Surrogate-model predictions

[ML-predicted r2SCAN+rVV10] rhombohedral barium hexafluorosilicate (10-10) with a cubic ZrRu(100) overlayer (remark: this method failed a lab check: work of separation): interfacial work of separation = 0.71 J m⁻²
[ML-predicted r2SCAN+rVV10] P-6m2 NbN(10-11) on P63/mcm Zr5Ge3(10-10): interfacial work of separation = 3.48 J m⁻²